Machine-learning estimates, not calculations

surrogate r2SCAN+rVV10 predicts that Fm-3m Al(111) on Fm-3m Na2Te(111) (remark: this method failed a lab check: work of separation) has a work of separation (WoS) of 0.34 J/m2. surrogate r2SCAN+rVV10 gives a film of Ca3SiO(110) on MoSe2(0001) a work of separation (WoS) of 0.65 J/m2. surrogate r2SCAN+rVV10 gives Fd-3m MgIn2S4(100) on P4/nmm BiOF(001) a work of separation (WoS) of 0.37 J/m2. surrogate r2SCAN+rVV10 predicts that a film of Sn(100) on SiC(110) [F-43m] (remark: this method failed a lab check: work of separation) has a work of separation (WoS) of 1.76 J/m2. surrogate r2SCAN+rVV10 predicts that a film of TaS3(10-2) on trigonal La2O3(0001) (remark: this method failed a lab check: work of separation) has a work of separation (WoS) of 0.48 J/m2. surrogate r2SCAN+rVV10 gives P43212 SiO2(001) on P-421m BaSe3(001) a work of separation (WoS) of 1.92 J/m2. surrogate r2SCAN+rVV10 predicts that a film of HoHg(111) on Ru(0001) has a work of separation (WoS) of 3.39 J/m2. surrogate r2SCAN+rVV10 gives a film of V3B4(112) on cubic CdS(111)A (remark: this method failed a lab check: work of separation) a work of separation (WoS) of 1.48 J/m2. surrogate r2SCAN+rVV10 predicts that a film of Cr(100) on RuB2(110) has a work of separation (WoS) of 3.89 J/m2. surrogate r2SCAN+rVV10 predicts that a film of TiSb2(101) on SiS2(010) (remark: this method failed a lab check: work of separation) has a work of separation (WoS) of 0.32 J/m2. surrogate r2SCAN+rVV10 predicts that a film of Ru(10-10) on Nb4O5(101) has a work of separation (WoS) of 2.92 J/m2. surrogate r2SCAN+rVV10 predicts that a film of NbSb2(001) on LiCl(100) (remark: this method failed a lab check: work of separation) has a work of separation (WoS) of 0.69 J/m2.